Output of a DFT surrogate for known or invented materials.

Formula; Functional; Remark; Electron barrier [eV]
AlAs(001) with a PdAs₂ overlayer; ML-r2SCAN with HSE06 band edges; this method failed a lab check; 1.09
CdS(10-10) with a Ni₅Ga₃ overlayer; ML-r2SCAN with HSE06 band edges; this method failed a lab check; 0.29
ZnSe(001) with a NbAu₂ overlayer; ML-r2SCAN with HSE06 band edges; this method failed a lab check; 1.21
c-BN(001) with a HfRh₃ overlayer; ML-r2SCAN with HSE06 band edges; this method failed a lab check; 3.51